Machine-learning estimates, not calculations

* C-type Y2O3, Mo(Y)-Ti(Y) associate: estimated HSE06 (remark: shallow levels aren't counted) charge-state transition level (3+/4+) referenced to the VBM 1.65 eV
* zinc-blende InP (space group F-43m), N on P's site next to a vacancy of P: surrogate HSE06 complex binding energy for E_F = E_v + E_g/2 (isolated defects minus complex) 0.14 eV